formula  theory  remark  formation energy E$_{f}$ [eV atom⁻¹]
amorphous La54Ca46  ML-r2SCAN  a learned potential made the glass  0.07
amorphous Sn52Ga27Ge21 oxide  ML-r²SCAN+rVV10  a learned potential made the glass  -1.78
amorphous Sn–As–Se (20 at.% Sn, 29 at.% As and 51 at.% Se)  ML-r²SCAN+rVV10  a learned potential made the glass  -0.15
amorphous ZnSiWAlO$_{x}$ (Zn:Si:W:Al = 68:16:11:5)  ML-r²SCAN+rVV10  a learned potential made the glass  -2.06
amorphous La62N38  ML-r2SCAN  a learned potential made the glass  -1.08
amorphous La-Sr-O-N (cation ratio La:Sr = 59:41, N/(N+O) = 0.08)  ML-r²SCAN+rVV10  a learned potential made the glass  -3.14
amorphous B$_{0.742}$C$_{0.056}$N$_{0.202}$:H (11 at.% H, density 2.198 g/cm³)  ML-r²SCAN+rVV10  a learned potential made the glass  -0.20
amorphous As18Te11Se58S13  ML-r²SCAN+rVV10  a learned potential made the glass  0.04